Rough figures, taken from calculations and perturbed at random

We ran approximate HSE06 on a nearest-neighbor pair of a C atom at an interstitial site and a C atom at an interstitial site in diamond (C) and found that its location of ε(+1/0) above the valence band edge is -0.14 eV.
We ran approximate HSE06 on nitrogen at a carbon site next to the silicon vacancy in 4H-SiC (remark: N_C–v_Si can rearrange into a lower defect) and found that its transition level above valence band (0/-1) is 1.4 eV.
We ran approximate HSE06 on Si on Y's site next to a vacancy of O in cubic Y2O3 and found that its -1/-3 level, VBM-referenced is 5.06 eV.
We ran approximate HSE06 on As at a Si site next to a vacant Si site in α-quartz SiO2 (remark: As_Si–v_Si(-1) has rearranged away from the named sites; the host may rearrange around As_Si–v_Si(-1)) and found that its 0/-1 level relative to the VBM is 3.47 eV.
We ran approximate HSE06 on Si at an interstitial site and Sn substituting for Si on neighbouring sites in silicon and found that its transition level above valence band (+2/0) is 0.36 eV.
We ran approximate HSE06 on calcium replacing an aluminum atom beside calcium replacing an aluminum atom in α-Al2O3 (remark: the host may rearrange around Ca_Al–Ca_Al(+2); the host may rearrange around Ca_Al–Ca_Al(+1)) and found that its transition level for +2/+1 relative to the VBM is 0.29 eV.
We ran approximate HSE06 on interstitial H in 2H-WS2 (space group P63/mmc) and found that its transition level above valence band (0/-1) is 1.61 eV.
When the 1NN complex of Nb occupying one Zr site with the Ga-on-Zr substitution in monoclinic ZrO2 (space group P21/c) is calculated with approximate HSE06, the transition level above valence band (+1/0) is 0.75 eV.
When a complex of Al at a Ga site and a Ga vacancy in β-Ga2O3 (space group C2/m) is calculated with approximate HSE06 (remark: Al_Ga–v_Ga(+1) can rearrange into a lower defect; Al_Ga–v_Ga can rearrange into a lower defect), the location of ε(+1/0) above the valence band edge is 0.75 eV.
When a complex of Nb occupying one Sn site and N occupying one O site at nearest-neighbour separation in rutile SnO2 (space group P42/mnm) is calculated with approximate HSE06 (remark: N_O–Nb_Sn(+6) may not be converged; the host may rearrange around N_O–Nb_Sn(+6)), the transition level above valence band (+6/+1) is 0.56 eV.
We ran approximate HSE06 on one Sn atom in place of a host Ga atom adjacent to the S-on-As substitution in zinc-blende GaAs and found that its thermodynamic +2/0 level above the valence band is 1.15 eV.
When N substituting for O paired with W in place of one In atom in crystalline InGaZnO4, with Ga and Zn ordered in rows is calculated with approximate HSE06, the transition level above valence band (+2/+1) is 2.51 eV.